Compound; Space group; Method; Result
HfNb₃Zn₈(0001) surface; P3m1, no. 156; an ML model of the study of adsorption in HSE06 (starting from r²SCAN's structures); HSE06 adsorption energy of CO -2.00 eV
ScCoNi(121) surface; Imma, no. 74; ML-RPBE; carbon adsorption energy calculated with the RPBE functional 1.34 eV
CaCu₁₀Ag(117) surface; Pmmm, no. 47; ML-BEEF-vdW, on RPBE's structures; adsorption energy ΔE_ads of OH calculated with the BEEF-vdW functional -1.07 eV
Sc₃Mg₂Mo₆In₄N₆(0001) surface; P3̄c1, no. 165; an ML model of the study of adsorption in HSE06 (starting from r²SCAN+rVV10's structures); HSE06 adsorption energy of S -0.56 eV